Values estimated by a neural network for real and hypothetical materials (not simulated directly).

ML-r²SCAN run on Mg(HF2)2 (Fddd, orthorhombic) finished: electron effective mass = 0.56 mₑ
ML-r2SCAN+rVV10 run on BaGePb3Se5 (P1, triclinic) finished: electron effective mass = 0.38 mₑ
ML-r2SCAN+rVV10 run on Cs2KMg2NiP3 (I222, orthorhombic) finished: electron effective mass = 1.60 mₑ
ML-r²SCAN run on strontium lanthanum gallium oxide (SrLa2Ga2O7) (I4/mmm, tetragonal) finished: electron effective mass = 0.59 mₑ
ML-r²SCAN run on C3H6N4O5 (P2_1/c, monoclinic) finished: electron effective mass = 10.1 mₑ
ML-r2SCAN+rVV10 run on C8H8CdO6S2 (I-4, tetragonal) finished: electron effective mass = 4.1 mₑ
ML-r2SCAN+U run on Cs6CaCr9Ga3Cu2O23 (Aem2) finished: electron effective mass = 6.6 mₑ
ML-r2SCAN+rVV10 run on Rb2SrAg2(SCN)6·2H2O (P21/c) finished: electron effective mass = 1.30 mₑ
ML-r²SCAN run on K20Cr2Ir15Rh3S40 (R-3m, rhombohedral) finished: electron effective mass = 3.4 mₑ
ML-r2SCAN+U run on KNa2Tl5Co4W4O20 (P1, triclinic) finished: electron effective mass = 1.79 mₑ
ML-r²SCAN run on Li2TbSmGe4O12 (C2, monoclinic) finished: electron effective mass = 0.47 mₑ
ML-r²SCAN run on Al2TlGaTe2Se2 (Pmc21) finished: electron effective mass = 0.39 mₑ